Surrogate-model predictions

Formula, Space group, System, Method, Result
3C-SiC, F-43m, P_Si-Na_i pair, ML-predicted HSE06, binding energy of the pair in charge state +2 -0.54 eV
monoclinic HfO2, P21/c, N on O's site next to interstitial Na, ML-estimated HSE06, association energy for N_O(+2) + Na_i(+1) → N_O–Na_i(+3) -0.39 eV
rock-salt MgO, -, "nearest-neighbor pair of an extra, interstitial K atom and Ag in place of one Mg atom", ML-predicted HSE06, binding energy of the complex formed via Ag_Mg(+1) + K_i(+1) → Ag_Mg–K_i(+2) -0.17 eV
bulk hexagonal BN, -, La atom occupying a B site paired with Mo substituting for B, ML-predicted HSE06, binding energy (positive if they attract) (La_B(0) + Mo_B(0) → La_B–Mo_B(0)) 0.88 eV
monoclinic ZrO2, P21/c, Mn on Zr's site next to interstitial O, ML-estimated HSE06, binding energy with pair and constituents neutral 0.34 eV
α-quartz SiO2, -, "complex of C at a Si site and an extra, interstitial Cr atom", ML-predicted HSE06, charge-neutral pair binding energy 1.5 eV
litharge-type SnO, -, N_O substitution next to a W atom occupying a Sn site, estimated HSE06, neutral complex dissociation energy 1.26 eV
C, Fd-3m, extra Cr atom between lattice sites adjacent to one Si atom in place of a host C atom, estimated HSE06, binding energy (positive if they attract) (Si_C(0) + Cr_i(+2) → Si_C–Cr_i(+2)) 0.48 eV